Q: What does an ML model of a dielectric-dependent hybrid + SOC give for the interface of Sr0.5Pb0.5Hf0.5Ti0.5O3 with YScO3 on a (001) NaNbO3 substrate (remark: this method failed a lab check)?
A: The conduction-band offset (YScO3 minus Sr0.5Pb0.5Hf0.5Ti0.5O3) is 2.60 eV.

Q: What does an ML model of a dielectric-dependent hybrid + SOC give for the interface of PbTiO3 with KTaxNb1−xO3 (x = 0.75) on a (001) Ba0.5Pb0.5TiO3 substrate (remark: this method failed a lab check)?
A: The conduction-band offset (KTa0.75Nb0.25O3 minus PbTiO3) is -0.07 eV.